Neural-network predictions for materials that may not exist (not first-principles results):

Compound, Method, Remark, Static dielectric constant
glassy AlLaScOx (Al:La:Sc = 64:25:11), ML-r2SCAN, a learned potential made the glass, 13.9
amorphous Zr74Al26 oxide, ML-r2SCAN, a learned potential made the glass, 20.1
amorphous Sn32Te57Se11, ML-r2SCAN, a learned potential made the glass, 38.2
glassy Si0.39Al0.32Y0.29Ox, ML-r2SCAN, a learned potential made the glass, 9.1
amorphous Ta47Ba45Al8 oxynitride with 15% N, ML-r2SCAN, a learned potential made the glass, 14.1
"glassy silicon-carbon (72 at.% Si and 28 at.% C, mass density 2.199 g cm⁻³)", ML-r2SCAN, a learned potential made the glass, 16.1
amorphous Si61H17Y22 at 2.310 g/cm³, ML-r2SCAN, a learned potential made the glass, 17.1
glassy titanium aluminum oxynitride (Ti0.95Al0.05O1.34N0.423), ML-r2SCAN, a learned potential made the glass, 33.6